Estimates from a network trained on simulations for materials that may not exist (not first-principles results)

When Na2CoBr4 (R-3) is calculated with ML-r2SCAN+U shifted to the HSE06 gap, the estimated absorption onset relative to the band gap is 0.092 eV.

When Cr3Am(AlO3)4 (C2) is calculated with ML-r2SCAN+U shifted to the HSE06 gap, the estimated absorption onset relative to the band gap is 0.034 eV.

When Li2InO2F (P-3m1) is calculated with ML-r2SCAN+U shifted to the HSE06 gap, the estimated absorption onset relative to the band gap is 0.230 eV.

When Cs3In2RhO6 (C2/m) is calculated with ML-r2SCAN shifted to the HSE06 gap, the estimated absorption onset relative to the band gap is 0.350 eV.

We ran ML-r2SCAN shifted to the HSE06 gap on AgGe2BO6 (C2/c) and found that its estimated absorption onset relative to the band gap is 0.864 eV.

We ran ML-r2SCAN+rVV10 shifted to the HSE06 gap on Rb2AlScTe4 (P2/m) and found that its estimated absorption onset relative to the band gap is 0.467 eV.

When MgCe(BO3)2 (R-3) is calculated with ML-r2SCAN shifted to the HSE06 gap + spin-orbit coupling, the estimated absorption onset relative to the band gap is 0.069 eV.

When Cd4MnTe5 (I-4) is calculated with ML-r2SCAN shifted to the HSE06 gap, the estimated absorption onset relative to the band gap is 0.032 eV.

We ran ML-r2SCAN+U shifted to the HSE06 gap on MgRh3Ti2Ta(PO4)6 (P1) and found that its estimated absorption onset relative to the band gap is 0.042 eV.

We ran ML-r2SCAN+U shifted to the HSE06 gap on NiFeVO4F2 (Pm) and found that its estimated absorption onset relative to the band gap is 0.092 eV.

We ran ML-r2SCAN shifted to the HSE06 gap on Rb3PO4 (Pnma) and found that its estimated absorption onset relative to the band gap is 1.150 eV.

We ran ML-r2SCAN shifted to the HSE06 gap on RbIn3As2WO13 (Ima2) and found that its estimated absorption onset relative to the band gap is 0.378 eV.

We ran ML-r2SCAN shifted to the HSE06 gap on Mn2O2(CN2) (P-3m1) and found that its estimated absorption onset relative to the band gap is 0.258 eV.

When RbBiV2S7 (P2/c) is calculated with ML-r2SCAN+U shifted to the HSE06 gap, the estimated absorption onset relative to the band gap is 0.092 eV.

When CsDyHgTe3 (Cmcm) is calculated with ML-r2SCAN+rVV10 shifted to the HSE06 gap (remark: 4f levels left out), the estimated absorption onset relative to the band gap is 0.136 eV.

We ran ML-r2SCAN+U shifted to the HSE06 gap on InTi2O6 (C2) and found that its estimated absorption onset relative to the band gap is 0.099 eV.

When TlGeCl3 (Pc) is calculated with ML-r2SCAN+rVV10 shifted to the HSE06 gap, the estimated absorption onset relative to the band gap is 0.111 eV.

When CaRh2O4 (Pmmn) is calculated with ML-r2SCAN shifted to the HSE06 gap, the estimated absorption onset relative to the band gap is 0.164 eV.

We ran ML-r2SCAN shifted to the HSE06 gap on NaCu2NbS4 (Ama2) and found that its estimated absorption onset relative to the band gap is 0.181 eV.

We ran ML-r2SCAN+rVV10 shifted to the HSE06 gap on ordered CaP0.5As0.5 (R3m) and found that its estimated absorption onset relative to the band gap is 0.957 eV.

When BaMnS3 (Pnma) is calculated with ML-r2SCAN shifted to the HSE06 gap, the estimated absorption onset relative to the band gap is 0.253 eV.

We ran ML-r2SCAN shifted to the HSE06 gap on ordered Ba3Al0.5In1.5SeO5 (R3) and found that its estimated absorption onset relative to the band gap is 0.129 eV.

We ran ML-r2SCAN+rVV10 shifted to the HSE06 gap on RbLiTlBr3 (P21/m) and found that its estimated absorption onset relative to the band gap is 0.147 eV.

When BiV3O9 (P21/c) is calculated with ML-r2SCAN shifted to the HSE06 gap + spin-orbit coupling, the estimated absorption onset relative to the band gap is 0.092 eV.